- LaFeDy (Cmcm): ML-r2SCAN bulk elastic modulus 39.0 GPa
- AlIr4Y3 (P4/mmm): ML-r2SCAN, quasi-harmonic to first order r²SCAN orientation-averaged coefficient of linear thermal expansion at room temperature 8.9 ppm/K
- BeI2(1 0 0) (Pa-3): ML-r2SCAN γ_surf 0.04 J/m²
- ZrSn15S32 (R-3m): ML-r2SCAN predicted bandgap energy 1.31 eV
- melt-quenched amorphous Ge24Ga15Se61: ML-r2SCAN+D3 (remark: a learned potential made the glass) predicted bandgap energy with band tails omitted 1.72 eV
- film of Ti3Lu on a-HfO2, with 7 interfacial O atoms per nm²: ML-r2SCAN (remark: a learned potential made the glass) unrelaxed W_sep 3.53 J/m²
- ZrO2 (Pca21), F on O's site: ML-HSE06 (remark: further charges may be stable) ε(+/0) − Ev 5.08 eV
- Au2Hf2O5 (P2/m): ML-r2SCAN shear modulus of elasticity 44.9 GPa